Within ML-r²SCAN, the MnGa3(110) surface (P-1) is found to have a surface energy of 0.87 J/m2. Within ML-r2SCAN+rVV10 with HSE06 band edges, the KF (100)/Ge2As2Te5 (0001) heterojunction is found to have a valence band offset (film relative to the substrate) of -3.26 eV. Within ML-r²SCAN, MgNbOsAl (F-43m) is found to have an effective mass of holes of 0.53 mₑ. Within ML-r2SCAN with HSE06 band edges, the O-terminated diamond (110)/ScAs interface (remark: this method failed a lab check) is found to have a Schottky barrier to the conduction band of 3.50 eV. Within ML-HSE06 + spin-orbit coupling, the Ge0.5Si0.5/Si0.5Ge0.40625Sn0.09375 heterojunction, strained to Ge (110) (remark: this method failed a lab check) is found to have a valence band offset (first layer relative to the second layer) of -0.05 eV. Within ML-G0W0 with spin-orbit coupling, Na4ZrO4 (Cmcm) is found to have an estimated electronic band gap of 5.70 eV. CaYCN2F3 (Cmcm) was studied in ML-r²SCAN, where its effective mass of holes equals 2.31 mₑ. the YGa(BO3)2(11-1) surface (C2) was studied in ML-r2SCAN+rVV10, where its ionization potential equals 7.06 eV. Within ML-HSE, the Y3Cu3Se4(110) surface (I-43d) (from the bulk band edges) is found to have an ionization potential of 4.38 eV. Within ML-GGA-PBEsol, ZnAl5S8 (F-43m) is found to have a room-temperature resistivity of 45.7 μΩ·cm. CrVSe5 (P21/m) was studied in ML-r2SCAN+rVV10, where its bulk modulus equals 39.8 GPa. Within ML-r²SCAN, a neutral Hf-site vacancy (VHf) in Hf3Zr3ZnPt12Rh (R-3m) (Hf-rich) is found to have an energy of formation of 3.65 eV. Within ML-r²SCAN, Y14Zn21Fe13Ge9 (Pmc21) is found to have a room-temperature resistivity of 132 μΩ·cm. Within ML-r²SCAN, the Ba3Ta12Al4RuO8(10-1) surface (Pm) is found to have a surface energy of 1.07 J/m2. Within ML-r2SCAN with hybrid band edges, amorphous Ge0.9Nd0.1O1.95 on 4H-SiC (remark: a learned potential made the glass; this method failed a lab check; 4f levels left out) is found to have a conduction band offset (insulator relative to the semiconductor) of 0.06 eV. Within ML-r²SCAN, Ca7La7Mn8FeNi11 (Amm2) is found to have a bulk modulus of 51.1 GPa. ZrRh5Sb (P4/mmm) was studied in ML-r²SCAN, where its formation energy from the elements equals -0.55 eV atom⁻¹. Ca19Ag8N7 (Fm-3m) was studied in ML-r²SCAN, where its modulus of rigidity (G) equals 25.2 GPa. Within ML-r2SCAN+rVV10 with HSE06 band edges, F-43m AlAs(110) on R-3m CdCN2(01-12) is found to have a valence band offset (film relative to the substrate) of 1.26 eV. RbMg4La16Ge4Te16 (P-6m2) was studied in ML-r2SCAN+rVV10, where its modulus of rigidity (G) equals 25.8 GPa. The (11-23) surface of YAlSiO (P63mc) was studied in ML-r²SCAN, where its ionization potential equals 3.99 eV. Within ML-r2SCAN+rVV10, NaScO2 (10-14)/SnSe (100) (Pnma) (remark: this method failed a lab check) is found to have an ideal work of separation (W_sep) of 0.47 J/m2. Pd2CuZn (P63) was studied in ML-r2SCAN, quasi-harmonic to first order, where its r²SCAN orientation-averaged coefficient of linear thermal expansion at room temperature equals 14.1 ppm/K. the BaCO3 (101)/cubic ZnS (110) heterojunction was studied in ML-r2SCAN+rVV10 with HSE06 band edges, where its valence band offset (film relative to the substrate) equals -1.40 eV.